Surrogate-model predictions

[ML-r2SCAN+rVV10] cubic antiperovskite Ca₃PN(100) deposited on orthorhombic Ca₂Ge(100): work of separation = 1.42 J m⁻²
[ML-r2SCAN+rVV10] hexagonal Zr(0001) deposited on rhombohedral PdCoO₂(01-12): work of separation = 4.32 J m⁻²
[ML-r2SCAN+rVV10] P6/mmm YbSi2(11-20) on P63/mmc Ta3AlC2(0001): work of separation = 3.38 J m⁻²
[ML-r2SCAN+rVV10] Fm-3m Cu(111) on Fm-3m SrF2(111) (remark: this method failed a lab check: work of separation): work of separation = 0.44 J m⁻²